# Machine-learning estimates for known or invented materials (not calculations)

We ran ML-G0W0 with spin-orbit coupling on Gd4O13Si4 (space group No. 7) and found that its predicted E_g is 5.39 eV.
We ran ML-r²SCAN, from the Fermi surface on FePd4 intermetallic (space group No. 87) and found that its ⟨ω_p⟩ is 4.62 eV.
When ML BiOI supported on Os(10-10) is calculated with ML-r²SCAN+rVV10 with HSE06 band edges (remark: this method failed a lab check), the Schottky barrier height for electrons is -0.44 eV.
We ran ML-r²SCAN+rVV10 on a hexagonal V2AlC(0001)/α-Li2O(111) stack (remark: this method failed a lab check) and found that its ideal work of separation is 0.63 J m-2.
We ran ML-r2SCAN meta-GGA on amorphous Ge48Ga15S37 (remark: a learned potential made the glass) and found that its static k value is 18.5.
When a-(SiO2)0.59(WO3)0.23(ZrO2)0.18 is calculated with ML-r²SCAN+rVV10 (remark: a learned potential made the glass), the formation energy E_f is -2.83 eV atom⁻¹.
When GaSnTaO6 (gallium tin tantalum oxide) (space group No. 33) is calculated with ML-r²SCAN and HSE06, the ε_s is 20.1.
When the (101) surface of KScSiO4 (space group Pnma) is calculated with ML-r²SCAN+rVV10, the surface energy is 1.07 J m-2.